Machine-learning estimates for materials that may not exist (not first-principles results).

[ML-r²SCAN+rVV10 with HSE06 band edges] Sr2Ge2Se5 [P21/c], N_Se defect, in the growth that favours it most (remark: further charges may be stable): formation energy with the Fermi level at midgap = 2.34 eV
[ML-r²SCAN] RaLa6Tl6O19 [P-1]: estimated E_g = 1.27 eV
[ML-r²SCAN] Au [P63/mmc], dilute Cu solute: impurity solution energy relative to its pure element = 0.07 eV
[ML-r²SCAN] PdAg2Zn5 [I4/mmm]: Drude plasma energy ħΩ_p = 8.10 eV